Read every value below as a machine-learned estimate of what the stated method would give, not as a calculation or measurement. Some random noise has been added.

In ML-predicted HSE06, the attachment energy (one extra neutral interstitial joining a neutral cluster, positive if bound) associated with the complex formed when an interstitial Fe atom joins a dopant-vacancy complex of composition B3V in Ge is 3.87 eV.
Turning to a single Li atom replacing Si directly beside a single Ag interstitial in SiGe, the ML-predicted HSE06 pair binding energy (neutral charge states, negative if unbound) amounts to 3.1 eV.
At the ML-predicted HSE06 level, the neutral-pair binding energy (positive when the pair is more stable than its separate neutral parts) for the nearest-neighbour configuration of substitutional F on the Si site and a single Bi atom replacing Si in SiGe, ordered as zinc blende (the real alloy is random) is 0.9 eV.
We report the ML-predicted HSE06 binding energy (drop in energy from two distant neutral defects to one neutral pair) for silicon with a substitutional Ga atom sitting right next to a single S interstitial as 0.54 eV.
ML-predicted HSE06 defect binding energy (pair and separate parts all uncharged, positive means bound) for one B atom in place of a host Ge atom as a nearest neighbour of the Sc interstitial in SiGe, ordered as zinc blende (the real alloy is random): about 1.8 eV.
The entry for a single Au interstitial trapped by a single B2V defect in germanium (remark: all defects neutral) records the ML-predicted HSE06 interstitial-to-cluster binding energy as 4.85 eV.
The value we adopt for the ML-predicted HSE06 neutral-interstitial binding energy of a single Pd interstitial added to a monovacancy with one As substituted in its first shell in Si is about 3.8 eV.
If ML-predicted HSE06 is used for an interstitial Co atom immediately neighbouring Mn on a host lattice site in Si, the resulting pair binding energy (energy of the isolated neutral defects minus that of the neutral pair) is 2.10 eV.
We consider the nearest-neighbour configuration of Fe at an interstitial site and the C_Ge substitutional defect in SiGe, for which the ML-predicted HSE06 complex binding energy (sum of the two neutral formation energies minus that of the neutral pair) is about 0.64 eV.
With ML-predicted HSE06, the pair binding strength (energy by which the neutral pair lies below its separate neutral constituents) for the nearest-neighbour pair of interstitial N and interstitial B in SiGe (F-43m) is 3.1 eV.
Evaluating the total binding energy (fully separated minus clustered, neutral charge states throughout) for a single BSe2V defect in germanium with ML-predicted HSE06 gives 4.5 eV.
Going by ML-predicted HSE06, the defect-defect binding energy for an interstitial Cr atom directly beside an empty Ge lattice site in SiGe (F-43m) (remark: all defects neutral) should be 2.7 eV.
Turning to an interstitial Au atom trapped by a dopant-vacancy complex of composition Si3V in Ge (Fd-3m), the ML-predicted HSE06 capture energy (drop in energy on adding one neutral interstitial to the neutral cluster) amounts to 4.9 eV.
Density functional theory with ML-predicted HSE06 puts the binding energy (separated minus paired, all defects neutral) for a defect pair in Ge with a substitutional Ga atom next to interstitial Ta at about 1.5 eV.
The ML-predicted HSE06 data give the pair stabilization energy (energy saved by combining two neutral defects into a neutral complex) for silicon with the F_Si substitutional defect sitting right next to an extra vanadium atom between lattice sites as about 2.9 eV.
